Estimated by a model fitted to DFT

1. orthorhombic IrSi(101) covered by monoclinic TiO(20-1): estimated r2SCAN+rVV10 W_sep 2.72 J m-2
2. cubic SiGe(110) covered by cubic ZrIr3(110): estimated r2SCAN+rVV10 (remark: this method failed a lab check: work of separation) W_sep 4.91 J m-2
3. P63/mmc MnBi(10-10) on P42/nmc Nb4O5(100): estimated r2SCAN+rVV10 W_sep 1.94 J m-2
4. body-centered cubic Nb(111) covered by cubic Fe4N(111): estimated r2SCAN+rVV10 W_sep 4.39 J m-2